Output of a DFT surrogate (not calculations)

[ML-r2SCAN] LaScO3 (R-3c): high-frequency dielectric constant ε∞ (r2SCAN) = 4.65
[ML-HSE06] CuN2F4 (P-1): ε_inf = 2.21
[ML-r2SCAN and HSE06] Dy3FeInS7 (P63): ε_inf = 6.36
[ML-r2SCANh] BaNi3Ir2O12 (P-3): ε_inf = 11.1
[ML-r2SCAN and HSE06] FeHgF6 (P1): ε_inf = 3.08
[ML-r2SCAN0] IrGaYO6 (P-31c): ε_inf = 5.63
[ML-HSE06] RuPdCa2O6 (P2_1/c): ε_inf = 9.0
[ML-HSE06] Ba2In2SeO5 (Cm): ε_inf = 4.40
[ML-HSE06] Cu2SO3 (P21/c): ε_inf = 3.96
[ML-r2SCAN] Fe2BaS3 (Pm): high-frequency dielectric constant ε∞ (r2SCAN) = 8.1
[ML-r2SCAN] Bi2CeLi3RbS7 (P-1): high-frequency dielectric constant ε∞ (r2SCAN) = 6.53
[ML-HSE06] GaCu2PSe4 (I-4): ε_inf = 9.3